Properties predicted by machine learning for materials that may not exist (not calculations).

According to ML-r²SCAN+rVV10 with HSE06 band edges, cubic HoTe(100)/trigonal Ge2Sb2Te5(0001) (remark: this method failed a lab check; 4f levels left out) has an n-type barrier height of -0.18 eV.
At the ML-r²SCAN+rVV10 with HSE06 band edges level, cubic ZrB12(100)/cubic CaO(100) (remark: this method failed a lab check) shows an n-type barrier height of 1.43 eV.
At the ML-r²SCAN+rVV10 with HSE06 band edges level, tetragonal TaP(103)/tetragonal CaMoO4(101) (remark: this method failed a lab check) shows an n-type barrier height of 1.12 eV.
At the ML-r²SCAN+rVV10 with HSE06 band edges level, tetragonal CoPt(100)/rhombohedral Al4C3(0001) (remark: this method failed a lab check) shows an n-type barrier height of 0.87 eV.
At the ML-r²SCAN+rVV10 with HSE06 band edges level, Fd-3m LaNi2(110) on Pmn21 Ag3AsS4(010) (remark: this method failed a lab check) shows an n-type barrier height of 0.43 eV.
According to ML-r²SCAN+rVV10 with HSE06 band edges, hexagonal Zr5Si3(0001)/cubic CdF2(111), coincidence cell 2 (remark: this method failed a lab check) has an n-type barrier height of 0.16 eV.
At the ML-r²SCAN+rVV10 with HSE06 band edges level, tetragonal Zr2Ni(211)/cubic ZnS(111)A, coincidence cell 2 (remark: this method failed a lab check) shows an n-type barrier height of 1.18 eV.
According to ML-r²SCAN+rVV10 with HSE06 band edges, cubic TiW(111) [bcc (111)]/rhombohedral B6P(0001) (remark: this method failed a lab check) has an n-type barrier height of 0.92 eV.
According to ML-r²SCAN+rVV10 with HSE06 band edges, face-centered cubic Au(100)/tetragonal Ba2ZrO4(001) (remark: this method failed a lab check) has an n-type barrier height of 2.48 eV.
At the ML-r²SCAN+rVV10 with HSE06 band edges level, face-centered cubic Pt(111)/sulvanite-type Cu3VSe4(110) (remark: this method failed a lab check) shows an n-type barrier height of 0.82 eV.
At the ML-r²SCAN+rVV10 with HSE06 band edges level, cubic Ti2C(110)/orthorhombic AlInN2(010) [wurtzite (10-10)] (remark: this method failed a lab check) shows an n-type barrier height of 0.35 eV.
According to ML-r²SCAN+rVV10 with HSE06 band edges, orthorhombic Cu2SnTe3(010)/cubic CaO(100), coincidence cell 2 (remark: this method failed a lab check) has an n-type barrier height of 3.44 eV.
According to ML-r²SCAN+rVV10 with HSE06 band edges, cubic TbHg(100)/rhombohedral Bi2Se3(0001) (remark: this method failed a lab check; 4f levels left out) has an n-type barrier height of -0.63 eV.
According to ML-r²SCAN+rVV10 with HSE06 band edges, body-centered cubic Mo(111)/trigonal GaPO4(0001) (remark: this method failed a lab check) has an n-type barrier height of 2.02 eV.
According to ML-r²SCAN+rVV10 with HSE06 band edges, Fm-3m Co2FeAl(111) on Fm-3m Na2Se(111) (remark: this method failed a lab check) has an n-type barrier height of 0.17 eV.
According to ML-r²SCAN+rVV10 with HSE06 band edges, Fm-3m Co2FeAl(111) on P63/mmc MoS2(0001) (remark: this method failed a lab check) has an n-type barrier height of 0.59 eV.
At the ML-r²SCAN+rVV10 with HSE06 band edges level, B2 ThTe(110)/α-CaF2(110) (remark: this method failed a lab check) shows an n-type barrier height of 1.47 eV.
At the ML-r²SCAN+rVV10 with HSE06 band edges level, hexagonal Re(0001)/cubic LiCl(100) (remark: this method failed a lab check) shows an n-type barrier height of 3.59 eV.
According to ML-r²SCAN+rVV10 with HSE06 band edges, hexagonal Ru(0001)/P-AuBr(001) (remark: this method failed a lab check) has an n-type barrier height of 1.63 eV.
At the ML-r²SCAN+rVV10 with HSE06 band edges level, cubic BaMoO3(110)/α-SrTa2O6(100) (remark: this method failed a lab check) shows an n-type barrier height of 0.63 eV.
According to ML-r²SCAN+rVV10 with HSE06 band edges, cubic Ca(111)/orthorhombic PtF4(110) (remark: this method failed a lab check) has an n-type barrier height of 1.12 eV.
At the ML-r²SCAN+rVV10 with HSE06 band edges level, hexagonal AuSn(10-11)/rhombohedral KNdS2(10-14) (remark: this method failed a lab check; 4f levels left out) shows an n-type barrier height of 1.02 eV.
At the ML-r²SCAN+rVV10 with HSE06 band edges level, Pm-3m PrHg(110) on P42/mmc PtS(101) (remark: this method failed a lab check; 4f levels left out) shows an n-type barrier height of 0.60 eV.
According to ML-r²SCAN+rVV10 with HSE06 band edges, cubic ScPd3(100)/tetragonal AgAlSe2(110), coincidence cell 3 (remark: this method failed a lab check) has an n-type barrier height of 0.76 eV.